Neural-network predictions for possibly hypothetical materials (not simulated directly):

When amorphous silver-silicon-selenium (42 at.% Ag, 8 at.% Si and 50 at.% Se) is calculated with ML-r2SCAN+rVV10 (remark: a learned potential made the glass), the dens. is 6.3 g/cm3.
We ran ML-r²SCAN on the (110) surface of ScCo2B2 in P4/mbm and found that its vacuum work function is 3.3 eV.
When the point defect S_{i} in Nd2S2O7 in P21/c is calculated with ML-HSE06 (remark: further charges may be stable; 4f levels left out), the (+1/0) charge transition level above the VBM is 2.3 eV.
We ran ML-r2SCAN with HSE06 band edges on Mo on V's site in ZnV2O6 in Pbcn (in the growth that favours it most) (remark: further charges may be stable) and found that its defect formation energy E^f for a mid-gap Fermi level is -0.8 eV.
When a HfO2(110) slab in P212121 is calculated with ML-r2SCAN+rVV10, the ionization potential (IP) is 6.6 eV.
We ran ML-r2SCAN+rVV10 on amorphous Si38Ge5Sb26Te31 (remark: a learned potential made the glass) and found that its dens. is 4.7 g/cm3.
When the P4/mmm TiAlN2 (001) [rock salt (100)]/F-43m InP (100) interface, coincidence cell 2 is calculated with ML-r2SCAN+rVV10 (remark: this method failed a lab check), the interfacial work of separation is 1.6 J/m^2.
We ran an ML model of the study of adsorption in HSE06+D4 (starting from r2SCAN's structures) on a Cr5CuS8(10-11) slab in R3m and found that its adsorption energy of hydrogen from HSE06 with the D4 dispersion correction is -0.2 eV.
When Hf9In2Ga in P4/mmm is calculated with ML-r²SCAN, the heat of formation is -0.2 eV atom⁻¹.
We ran ML-r2SCAN with HSE06 band edges on the interface between CaMg2 and H-terminated diamond (100) (remark: this method failed a lab check) and found that its n-type Schottky barrier is 3.9 eV.
We ran ML-r2SCAN+rVV10 with HSE06 band edges on a film of W (110) on BaO-terminated BaZrO3 (001) and found that its n-type Schottky barrier is 0.9 eV.
When La2Y4Zn3Ni5Pd10 in P312 is calculated with ML-r²SCAN, the heat of formation is -0.6 eV atom⁻¹.
We ran an ML model of the study of adsorption in HSE06 (starting from r2SCAN's structures) on the (10-17) surface of BaSr3Ni2Mo2O12 in R3m and found that its hybrid-DFT (HSE06) adsorption energy for *H is -0.8 eV.
We ran ML-r²SCAN on amorphous Te24.1Al6.2Si4.1O65.6 (remark: a learned potential made the glass) and found that its dielectric constant κ (static) is 15.
When amorphous silicon-arsenic-selenium (42 at.% Si, 38 at.% As and 20 at.% Se) is calculated with ML-r²SCAN (remark: a learned potential made the glass), the dielectric constant κ (static) is 11.
When Cu vacancy migration in VCuO3 in R-3 (ion charge: 1, path: the easiest) is calculated with ML-HSE06 on a learned potential's paths, the migration barrier is 0.3 eV.